Machine-learning estimates for possibly hypothetical materials (not first-principles results):

[ML-r2SCAN+rVV10] Ba3 Te7 Th1 (space group No. 44), at 300 K: isotopically pure lattice thermal conductivity = 0.81 W/(m K)
[ML-r2SCAN+rVV10] Cd1 Cs1 Te3 Y1 (space group No. 1), at 300 K: isotopically pure lattice thermal conductivity = 0.73 W/(m K)
[ML-r²SCAN] As1 Ir1 P1 Si1 (space group No. 4): mean lattice thermal conductivity with one isotope of each element at 300 K by the Boltzmann equation in r2SCAN = 25.3 W/(m K)
[ML-r²SCAN] CaZnSnSeSF2 (space group P-1), at 300 K: isotopically pure lattice thermal conductivity = 1.25 W/(m K)
[ML-r2SCAN+rVV10] ordered SrSe0.5S0.5 (space group No. 21), at 300 K: isotopically pure lattice thermal conductivity = 6.8 W/(m K)
[ML-r²SCAN] AlTlF4 (space group P-1), at 300 K: isotopically pure lattice thermal conductivity = 1.09 W/(m K)
[ML-r²SCAN] AlIr(OH)6 (space group P21), at 300 K: isotopically pure lattice thermal conductivity = 11.7 W/(m K)
[ML-r2SCAN+D4] Bi4 Cl4 Ge1 Lu2 Ru1 (space group No. 2), temperature: 300: mean lattice thermal conductivity with one isotope of each element at 300 K by the Boltzmann equation in r2SCAN = 1.25 W/(m K)